formula & space group & case & theory & remark & result \\
\hline
ordered In$_{0.875}$Ga$_{0.125}$P & F$\bar{4}$3m & platinum-on-gallium substitution, in the growth limit that most favours this defect & ML-r2SCAN+rVV10 with HSE06 band edges & further charges may be stable & formation energy for E$_{F}$ in the middle of the band gap 2.44 eV \\
B1 Ca1 N3 Sr2 & P4/mmm & gadolinium-on-calcium substitution & ML-HSE06 & further charges may be stable; 4f levels left out & charge-state transition level (+/0) referenced to the VBM 1.68 eV \\
Br5 Nb1 S1 Tl2 & I4mm & - & ML-r2SCAN+rVV10 & - & predicted electronic band gap 1.47 eV \\
Ge1 Ir1 Mg1 & Pnma & neutral germanium vacancy, Ge-rich chemical potentials & ML-r2SCAN & - & E$_{form}$ 2.30 eV \\